README: all listed values are machine-learned estimates of what the stated method would give and should not be cited as calculations or measurements. Some random noise has been added.

We report the ML-r2SCAN+rVV10 relaxed film-substrate work of separation for the Ag(111)/spinel-type MgAl2O4(001) junction incorporating 2.3e14 Zr atoms per square centimetre (remark: this method failed a lab check: a work of adhesion's change between two substrates) as about 0.99 J/m2.
Question: For the Pd(001)/C-ended tungsten carbide-type WC(0001) interface after the addition of 5.7 F atoms per square nanometre (remark: not checked against measurements), what is the interfacial work of separation in ML-r2SCAN? Answer: about 1.8 J/m2.
The ML-r2SCAN+rVV10 separation energy per unit area (after relaxation, impurity kept on the side that minimizes the energy) for Cd(0001) on LiNbO3(11-20) (lithium niobate structure) with an amount of B equivalent to 1/3 ML where the two meet (remark: this method failed a lab check: a work of adhesion's change between two substrates) is about 0.5 J/m².
For reference, the ML-r2SCAN relaxed adhesion energy (work per area to split the interface, minimized over which surface keeps the impurity) for Rh(111)/Hf-ended SrHfO3(101) (orthorhombic perovskite structure) with P at 0.24 monolayer coverage between film and substrate (remark: not checked against measurements) is about 0.70 J/m2.
Using ML-r2SCAN+rVV10, we find that the relaxed work of separation (cost per unit area of detaching the film, with the impurity on the more favourable face) for the K(110)/Ta2C(01-11) (anti-CdI2 structure) stack with 9.0 H atoms per square nanometre between the layers (remark: this method has passed no lab check, and failed one on pairs that react) is about 1.1 J/m2.
The value we adopt for the ML-r2SCAN+rVV10 relaxed work of separation (impurity left on the energetically preferred surface) of Ag(001) bonded to Al-ended Ti2AlN(0001) (211 MAX structure) with 7.6 O atoms per square nanometre in between (remark: this method has passed no lab check, and failed one on pairs that react) is 1.4 J/m2.
We consider the Sb(0001)-on-SrF2(111) (fluorite structure) interface carrying Al at 10.8 atoms per nm² (remark: not checked against measurements), for which the ML-r2SCAN relaxed separation work (lower of the values for leaving the impurity on the film or on the substrate) is 0.4 J/m2.
What does ML-r2SCAN give for the work of adhesion (energy per area to part the interface into relaxed surfaces, leaving the impurity where the energy is lower) of Be(0001) on MgF2(101) (rutile structure) with an amount of Cr equivalent to 0.50 ML trapped beneath the film (remark: not checked against measurements)? about 0.6 J/m2.
Method: ML-r2SCAN; property: relaxed work of separation; structure: C-ended ζ-Fe2N-type W2C(110) coated with In(101), with 13.8 atoms/nm² of B at the boundary (remark: not checked against measurements); value: 0.96 J/m2.
Next is TiAl(101) deposited over C impurities at 2.9e14 cm⁻² on Ti-ended Ti2SnC(0001) (211 MAX structure) (remark: this method has passed no lab check, and failed one on pairs that react), where ML-r2SCAN+rVV10 puts the relaxed interfacial work of separation at 4.6 J/m2.
System: LaScO3(100) (orthorhombic perovskite structure) covered first with 12.0 atoms/nm² of F and then with Cr(110) (remark: this method failed a lab check: a work of adhesion's change between two substrates); functional: ML-r2SCAN+rVV10; interfacial work of separation: about 1.10 J/m2.
For a film of Ru(0001) on TaN(11-20) (ε-TaN structure) with C at 7.7 atoms per nm² at the interface (remark: this method has passed no lab check, and failed one on pairs that react), we find the ML-r2SCAN+rVV10 relaxed work of separation (impurity left on the energetically preferred surface) to be about 2.7 J/m².
ML-r2SCAN+rVV10 predicts the work of separation (relaxed separated slabs minus the joined interface, per unit area, with the impurity on its preferred side) for Ni(111) on Hf-ended SrHfO3(010) (orthorhombic perovskite structure) with an amount of Al equivalent to 0.60 ML between them (remark: this method failed a lab check: a work of adhesion's change between two substrates) to be about 1.7 J/m².
With the ML-r2SCAN+rVV10 functional, the relaxed work of adhesion for the Ca(001)/WC-ended W2C(110) (ζ-Fe2N structure) boundary decorated with an amount of Zr equivalent to 0.38 ML (remark: this method has passed no lab check, and failed one on pairs that react) works out to 2.6 J/m2.
The ML-r2SCAN+rVV10 number for the relaxed separation work of the Re(0001)/SnO2(101) (rutile structure) boundary decorated with N at a coverage of 0.82 ML (remark: this method failed a lab check: a work of adhesion's change between two substrates) is 0.9 J/m2.
